Machine-learning estimates, not calculations

The Cu_i–P_O pair in monoclinic HfO2 was studied in surrogate HSE06, where its binding energy (positive if they attract) (P_O(-1) + Cu_i(+2) → P_O–Cu_i(+1)) equals 1.31 eV.
Within ML-estimated HSE06, the Na_i–C_Si pair in 4H-SiC (remark: shallow levels aren't counted) is found to have a transition level above valence band (+1/-1) of 2.97 eV.
F migration by the interstitial mechanism in Al2O3 [C2/m] (θ-phase, charge +1) was studied in ML-r²SCAN, where its migration barrier equals 1.39 eV.